Surrogate-model predictions

According to surrogate HSE06, nickel diffusing interstitially in ZnSe (space group F-43m) (zinc-blende, q = +2) has a migration barrier of 0.55 eV.

At the ML-predicted HSE06 level, S on C's site next to Se on Si's site in 4H-SiC (space group P63mc) shows an association energy (S(C)^2+ + Se(Si)^0 ⇌ (S(C)-Se(Si))^2+, > 0 is attractive) of 1.04 eV.

According to surrogate HSE06, the Ta(Sn)–Se(O) center in cassiterite (SnO2) has an association energy (Se(O)^0 + Ta(Sn)^+ ⇌ (Se(O)-Ta(Sn))^+, > 0 is attractive) of -0.02 eV.

According to ML-HSE06, Sc on Al's site next to Sr on Al's site in θ-Al2O3 (space group C2/m) has an association energy (Fermi level at the conduction band minimum, > 0 is attractive) of 0.07 eV.

At the ML-estimated HSE06 level, the P(Si)–Mg(Si) center in zinc-blende SiGe (ordered alloy structure) (remark: shallow levels aren't counted) shows an acceptor ionization energy (-/0) of 0.1 eV.

According to ML-HSE06, the Zr(Ca)–O(F) center in CaF2 (space group Fm-3m) has an association energy (O(F)^- + Zr(Ca)^+ ⇌ (O(F)-Zr(Ca))^0, > 0 is attractive) of 1.12 eV.

According to ML-estimated HSE06, Sr on Ga's site next to interstitial H in InGaZnO4 (space group P2/m) (an ordered alloy) has an association energy (Sr(Ga)^+ + H(i)^+ ⇌ (Sr(Ga)-H(i))^2+, > 0 is attractive) of 0.16 eV.

At the estimated HSE06 level, the Va(Hf)–Si(O) center in monoclinic HfO2 (space group P21/c) shows an association energy (Fermi level at the conduction band minimum, > 0 is attractive) of -0.2 eV.

According to surrogate HSE06, the Si(i)–Li(i) center in diamond cubic Si (space group Fd-3m) has an association energy (neutral pair from neutral constituents, > 0 is attractive) of 1.2 eV.

At the surrogate HSE06 level, the Re(Ga)–Ni(Ga) center in monoclinic Ga2O3 shows an association energy (Ni(Ga)^- + Re(Ga)^3+ ⇌ (Ni(Ga)-Re(Ga))^2+, > 0 is attractive) of 1.13 eV.

At the surrogate r2SCAN level, iron diffusing interstitially in GaN (space group P63mc) (wurtzite, q = +3) shows a migration barrier of 1.55 eV.

At the ML-predicted HSE06 level, C on O's site next to a vacancy of Sr in tetragonal SrTiO3 (space group I4/mcm) shows an association energy (C(O)^6+ + Va(Sr)^2- ⇌ (C(O)-Va(Sr))^4+, > 0 is attractive) of 1.73 eV.

At the ML-HSE06 level, the Na(Al)–Ca(Al) center in wurtzite AlN shows an association energy (Ca(Al)^+ + Na(Al)^+ ⇌ (Ca(Al)-Na(Al))^2+, > 0 is attractive) of 0.4 eV.

According to estimated HSE06, a vacancy of Cd next to interstitial F in zinc-blende CdTe (space group F-43m) has an association energy (Va(Cd)^0 + F(i)^- ⇌ (Va(Cd)-F(i))^-, > 0 is attractive) of 0.49 eV.

At the estimated HSE06 level, the Cr(i)–F(O) center in anatase TiO2 (remark: shallow levels aren't counted) shows a trap level Et − Ev (+/2+) of 3.42 eV.

According to estimated HSE06, Be on B's site next to In on B's site in h-BN (space group P63/mmc) has an association energy (Be(B)^- + In(B)^0 ⇌ (Be(B)-In(B))^-, > 0 is attractive) of 0.07 eV.

According to surrogate r2SCAN, migration of the Zn(N)–Va(N) pair in TaN (space group P-6m2) (WC-type) has a migration barrier of 4.69 eV.

According to ML-predicted r2SCAN, migration of the F(Ti)–Va(Ti) pair in TiSi2 (space group Fddd) (C54) has a migration barrier of 3.88 eV.

According to ML-predicted HSE06, the Zr(W)–Mo(W) center in 2H-WSe2 (remark: shallow levels aren't counted) has an acceptor ionization energy (-/0) of 0.2 eV.

According to ML-HSE06, the Co(i)–Bi(Ge) center in diamond-cubic Ge has an association energy (Bi(Ge)^+ + Co(i)^+ + 2 e⁻ ⇌ (Bi(Ge)-Co(i))^0, > 0 is attractive) of -0.09 eV.

According to ML-HSE06, the Sr(Zn)–P(O) center in wurtzite ZnO (space group P63mc) (remark: shallow levels aren't counted) has an acceptor ionization energy (-/0) of 1.77 eV.

According to estimated HSE06, the La(Zr)–As(Hf) center in HfZrO4 (space group Pc) (ordered alloy structure) has an association energy (As(Hf)^+ + La(Zr)^+ ⇌ (As(Hf)-La(Zr))^2+, > 0 is attractive) of 0.55 eV.

According to surrogate HSE06, the Mn(Zr)–Mg(Si) center in zircon-type ZrSiO4 (remark: shallow levels aren't counted) has a trap level Et − Ev (2-/-) of 1.98 eV.

According to surrogate HSE06, the Fe(Be)–C(O) center in wurtzite BeO has an association energy (C(O)^3+ + Fe(Be)^+ ⇌ (C(O)-Fe(Be))^4+, > 0 is attractive) of -0.3 eV.

According to estimated HSE06, the H(i)–C(i) center in zinc-blende GaP has an association energy (C(i)^0 + H(i)^- ⇌ (C(i)-H(i))^-, > 0 is attractive) of 2.14 eV.

According to ML-predicted r2SCAN, migration of the Cu(Y)–Va(Y) pair in Y2O3 (space group Ia-3) (bixbyite, q = -4) has a migration barrier of 2.27 eV.

According to surrogate r2SCAN, migration of the Cr(Cu)–Va(Cu) pair in Cu (space group Fm-3m) (fcc) has a migration barrier of 0.76 eV.

According to surrogate HSE06, Mg on Mo's site next to Ti on Mo's site in 2H-MoS2 (space group P63/mmc) has an association energy (Mg(Mo)^0 + Ti(Mo)^- ⇌ (Mg(Mo)-Ti(Mo))^-, > 0 is attractive) of 0.79 eV.

At the ML-estimated HSE06 level, migration of the C(As)–Va(As) pair in GaAs (space group F-43m) (zinc-blende, q = -2) shows a migration barrier of 2.74 eV.

At the estimated HSE06 level, Te on O's site next to interstitial Cr in bixbyite In2O3 (space group Ia-3) (remark: shallow levels aren't counted) shows a trap level Et − Ev (+/2+) of 2.1 eV.

At the surrogate HSE06 level, the Fe(i)–Zr(Si) center in alpha-quartz SiO2 (remark: shallow levels aren't counted) shows a trap level Et − Ev (0/+) of 4.15 eV.

According to ML-predicted HSE06, the C(i)–O(C) center in C (space group Fd-3m) (remark: shallow levels aren't counted) has an acceptor ionization energy (-/0) of 3.72 eV.